Provenance: each value below was estimated by a machine-learned model emulating the named method, and none was calculated or measured. Some random noise has been added.

Question: For a pair of adjacent defects in monolayer MoTe2 comprising one vanadium atom adsorbed on the sheet and Li substituting for Te, what is the defect binding energy (pair and separate parts all uncharged, positive means bound) in ML-HSE06? Answer: 1.5 eV.
Evaluating the neutral-state binding energy for the first-neighbour pair formed by vanadium occupying one Cu site and a single Cu interstitial in Cu2O (Pn-3m) with ML-HSE06 gives 1.0 eV.
The short answer is that the ML-HSE06 binding energy (neutral pair relative to its separate neutral parts, positive if bound) for a complex of a vacancy left by a missing O atom and a single Na interstitial at nearest-neighbour separation in rhombohedral LaAlO3 is 1.63 eV.
For the pair stabilization energy (energy saved by combining two neutral defects into a neutral complex) for the first-neighbour pair formed by the S-on-Se substitution and P substituting for Se in bulk 2H-WSe2, the ML-HSE06 value is 0.3 eV.
In this work, the defect-defect binding energy for a complex of an empty O lattice site and the S-on-O substitution at nearest-neighbour separation in quartz-type GeO2 (remark: all defects neutral) at the ML-HSE06 level is -0.23 eV.
With exchange and correlation described by ML-HSE06, the binding energy (cost of moving the two defects far apart, all species neutral) for the first-neighbour pair formed by the Cr_Ga substitutional defect and one W atom in place of a host Ga atom in GaSb (F-43m) is 0.0 eV.
With ML-HSE06, the pair dissociation energy (energy needed to split the neutral pair into isolated neutral defects) for monolayer WS2 with an added F atom on top of the layer sitting right next to the Ni adatom is 3.7 eV.
In this work, the neutral-pair binding energy for Ru on the Te sublattice and the V_Mo defect in adjacent positions in the monolayer MoTe2 lattice at the ML-HSE06 level is about 2.93 eV.
As for a defect pair in hexagonal La2O3 with an extra Cr atom between lattice sites next to one Sc atom in an interstitial position (remark: all defects neutral), the defect-pair binding energy with ML-HSE06 comes out at 0.7 eV.
The ML-HSE06 result for the neutral-state binding energy of C substituting for N next to interstitial Al in Si3N4 is 5.0 eV.
The entry for the first-neighbour pair formed by interstitial Cr and In occupying one La site in hexagonal La2O3 records the ML-HSE06 neutral binding energy (referenced to the two isolated neutral defects, positive if pairing is favoured) as about 1.76 eV.
With ML-HSE06, the defect-pair binding energy (all species neutral, positive for attraction) for a single O interstitial immediately neighbouring an extra Cl atom between lattice sites in AlN (P63mc) is 1.1 eV.
